Machine-learning estimates, not calculations

surrogate HSE06 gives one Li atom in place of a host Hf atom directly beside the Mg-on-Hf substitution in monoclinic HfO2 a fixed-charge binding energy for Li_Hf(0) + Mg_Hf(0) → Li_Hf–Mg_Hf(0) of 1.12 eV.